Machine-learning estimates, not calculations

At the ML-predicted HSE06 hybrid DFT level, Al on Si's site next to interstitial Li in 4H-SiC (space group P63mc) shows a pairing energy (neutral pair from neutral constituents, isolated defects minus complex) of 3.74 eV. At the surrogate HSE06 hybrid DFT level, a Cl–La defect pair (ClTe–LaZn) in sphalerite ZnTe shows a pairing energy (EF at midgap, isolated defects minus complex) of 0.08 eV. According to ML-predicted HSE06 hybrid DFT, a vacancy–K defect pair (V_N–K_i) in wurtzite GaN (space group #186) has a pairing energy (V_N^• + K_i^• → (V_N–K_i)^••, isolated defects minus complex) of -0.05 eV. According to ML-predicted HSE06 hybrid DFT, a vacancy of Ca next to interstitial O in CaF2 (space group Fm-3m) (remark: shallow levels aren't counted) has a (0/-1) acceptor level above the valence band of 2.43 eV. At the surrogate HSE06 hybrid DFT level, a C–Co defect pair (C_Hf–Co_i) in monoclinic HfO2 (space group #14) shows a pairing energy (C_Hf′′′′ + Co_i^× → (C_Hf–Co_i)′′′′, isolated defects minus complex) of 2.72 eV. According to ML-predicted HSE06 hybrid DFT, a Be–Cl defect pair (BeGa–ClAs) in cubic GaAs has a pairing energy (neutral pair from neutral constituents, isolated defects minus complex) of 1.67 eV. At the ML-HSE06 hybrid DFT level, an In–S defect pair (InAl–SO) in corundum (Al2O3) (remark: shallow levels aren't counted) shows a (+4/+2) transition level below the conduction band of 7.48 eV. According to estimated HSE06 hybrid DFT, a Ti–Mn defect pair (Ti_In–Mn_i) in zinc-blende InP (remark: shallow levels aren't counted) has a (+3/+2) triple donor level below the conduction band of 1.34 eV. According to ML-estimated HSE06 hybrid DFT, Mn on Al's site next to P on N's site in wurtzite AlN (space group P63mc) has a pairing energy (Mn_Al^• + P_N^× → (Mn_Al–P_N)^•, isolated defects minus complex) of 1.07 eV. According to estimated HSE06 hybrid DFT, a Ni–Ni defect pair (Ni_i–Ni_i) in beta-Ga2O3 has a pairing energy (Ni_i^× + Ni_i^• → (Ni_i–Ni_i)^•, isolated defects minus complex) of 0.27 eV. At the ML-estimated HSE06 hybrid DFT level, a Sc–K defect pair (Sc_C–K_i) in cubic diamond (C) (remark: shallow levels aren't counted) shows a (+1/0) donor level above the valence band of 1.17 eV. At the ML-HSE06 hybrid DFT level, Cu on Zn's site next to interstitial F in wurtzite ZnO (space group P63mc) (remark: shallow levels aren't counted) shows a (0/-1) acceptor level above the valence band of 0.89 eV.